Estimates, from a fitted model

Each compound, then its ML-estimated band-gap energy [eV]
Cs4GeSe4 2.48
In0.04Ga0.96As 1.35
B5CaKO9 (#14) 4.83
Cl3Mg4P2 2.79
In0.01Cd0.99Sb0.01Te0.99 1.47
Ba0.75Sr0.25Fe1.79Se3 0.29
Cs2Cd0.51Hg5.49S7 1.70
Mn0.6Fe0.4O 2.71
Na2ZrTeO6 3.64
Tl1.98Cs0.02BiP2S7 1.86
Nd0.25Sm0.75H3S2O9 7.11
DyGa3S6 2.77
Bi1.85Ge0.15Se3 0.61
SrSc2Se4 1.81
Sb2Se2.74S0.26 1.17
H4Mg3C4Cl4N4 5.60
Ce0.9Gd0.1O1.915 3.20
Sn0.99In0.01O2 (#164) 3.79
Cl1.84F0.16Hg3Te2 2.55
CdHfN2 2.32
Nd3Rb11PdI18Br6 1.84
K1.94Rb0.06Hg3Sn2S8 2.44
RbSmS1.8Se0.2 3.34
DySe2Tl 1.49